At the ML model of the study of adsorption in HSE06 (starting from r2SCAN+rVV10's structures) level, the (212) surface of RhIn2Ga (P42/mnm) shows an adsorption energy of S by HSE06 of -1.0 eV.
At the ML-r2SCAN meta-GGA level, a (121)-oriented surface of orthorhombic yttrium nickelate shows an adsorption energy of NH3 by r2SCAN of -1.4 eV.
According to an ML model of the study of adsorption in HSE06+D4 (starting from r2SCAN's structures), a (110)-oriented surface of orthorhombic Y$_{2}$GeO$_{5}$ (yttrium oxyorthogermanate) (Pnnm) has an adsorption energy of NH3 by HSE06+D4 of -1.0 eV.
At the ML-RPBE level, a (110)-oriented surface of cubic ordered In$_{0.875}$Al$_{0.125}$P (F$\bar{4}$3m) shows an adsorption energy of N by RPBE of 0.8 eV.
According to ML-BEEF-vdW, on RPBE's structures, the (10-10) surface of PC (P63mc) has an adsorption energy of O by BEEF-vdW of 0.1 eV.
At the ML-r2SCAN meta-GGA level, a (001)-oriented surface of orthorhombic LaZnAs$_{2}$ (Pmma) shows an adsorption energy of H by r2SCAN of -0.2 eV.
At the ML-RPBE level, a (10$\bar{1}$2)-oriented surface of hexagonal Au$_{10}$Zn$_{3}$Ga$_{3}$ (P$\bar{6}$2m) shows an adsorption energy of H by RPBE of 0.2 eV.
At the ML-r2SCAN meta-GGA level, the (010) surface of CePdGa3 (Cmcm) shows an adsorption energy of HCOO by r2SCAN of -2.5 eV.